Surrogate-model predictions

[ML-estimated r2SCAN+rVV10] Im-3m Na(110)/I4/mcm W5Si3(110): W_sep = 1.51 J/m^2
[ML-estimated r2SCAN+rVV10] Fm-3m Yb(100)/Im-3m Mo(100): W_sep = 2.38 J/m^2